Estimates for ideal, clean interfaces

{"compound": "hexagonal WC (112̄0) covered by cubic RuAl (100)", "method": "surrogate r²SCAN+rVV10", "work of separation [J/m²]": 5.98}